Estimates, from a fitted model

# ML-estimated Debye temperature [K]; ML-estimated Young's modulus [gigapascals]; ML-estimated melting temperature [K]
Fe<sub>3.71</sub>Ga<sub>0.29</sub> | 430, 200, 1516
ErAuCd | 201, 90, 1471
HfNi<sub>2</sub>Bi | 214, 120, 1575
K<sub>2</sub>Sb<sub>4</sub>N<sub>2</sub>Cl<sub>2</sub>O<sub>11</sub> | 257, 50, 973
AgMo<sub>6</sub>Se<sub>6</sub> | 192, 49, 1262
HfFe<sub>2</sub>Sn<sub>2</sub> (space group Pbcm) | 302, 150, 1474
GaGdLa | 198, 65, 1364
Ti<sub>0.9</sub>Ga<sub>0.1</sub> | 406, 130, 1649
AuPt2Mg2 | 253, 140, 1567
LaFeP<sub>0.95</sub>V<sub>0.05</sub>O | 363, 130, 1837
AgSe3 | 164, 32, 628
PtSb0.73Sn1.27 | 235, 130, 1212
EuRh2Ge2 (space group I4/mmm) | 253, 130, 1649
K2CdNi2O8·2H2O | 331, 52, 787
LaGeIr | 207, 77, 1828
Ge<sub>4</sub>RuH<sub>6</sub> | 293, 57, 568
ZrMnTa | 295, 160, 1953
Co0.94Fe1.06CrGa | 418, 200, 1426
TiAl<sub>5</sub>Rh | 513, 200, 1636
LuGeAs | 273, 120, 1588
EuNiAsO | 245, 90, 1520
NbGe | 417, 230, 1976
Li<sub>6</sub>AlSb<sub>3</sub> | 300, 52, 1170
BeZn<sub>2</sub>As<sub>0.6</sub>P<sub>1.4</sub> | 393, 120, 1436